Crystal & Theory & Interfacial energy σ [J m-2] \\
\hline
GaP(001) with a CoGa overlayer & ML-DFT (r2SCAN) & 0.9 \\
AlN(10$\bar{1}$0) with a Ta$_{2}$B overlayer & ML-DFT (r2SCAN) & 2.9 \\
InAlP$_{2}$(110) with a TiSe overlayer & ML-DFT (r2SCAN) & 0.7 \\
Si(111) with a VZn$_{3}$ overlayer, with Sb segregated at the interface & ML-DFT (r2SCAN) & 0.8 \\
ZnS(001) with an Y$_{3}$Au$_{2}$ overlayer & ML-DFT (r2SCAN) & -2.0 \\
AlN(10$\bar{1}$0) with a C$_{49}$-TiSi$_{2}$ overlayer & ML-DFT (r2SCAN) & 2.1 \\
Si(110) with a Hf$_{2}$Au overlayer & ML-DFT (r2SCAN) & 0.4 \\
β-Ga$_{2}$O$_{3}$(100) with a Sc$_{3}$CoC$_{4}$ overlayer & ML-DFT (r2SCAN) & -3.6 \\